Output of a DFT surrogate for known or invented materials:

When Y₅Ga₂Si₂ [Cmce, No. 64] is calculated with ML-r2SCAN, the phonon-limited resistivity at 300 K is 135 μΩ cm.
We ran ML-r2SCAN on Er3V4Sb2Se3 [Pnma] and found that its phonon-limited resistivity at 300 K is 131 μΩ cm.
We ran ML-PBEsol on Fe₅O₅C [C2/m, No. 12] and found that its phonon-limited resistivity at 300 K is 105 μΩ cm.
When Y₆ZrZn₄Sn₃Rh₂ [Amm2, No. 38] is calculated with ML-r2SCAN, the phonon-limited resistivity at 300 K is 85 μΩ cm.
We ran ML-r2SCAN on Hf₂SeHg [Fm-3m, No. 225] and found that its phonon-limited resistivity at 300 K is 49 μΩ cm.
When Hf₃TiN₂ [Amm2, No. 38] is calculated with ML-r2SCAN, the phonon-limited resistivity at 300 K is 29.8 μΩ cm.
We ran ML-PBEsol on Tb6Zn5MoAu10 [R-3m] and found that its phonon-limited resistivity at 300 K is 70 μΩ cm.
We ran ML-PBEsol with spin–orbit coupling on BaPtGe3 [I4mm] and found that its phonon-limited resistivity at 300 K is 21.6 μΩ cm.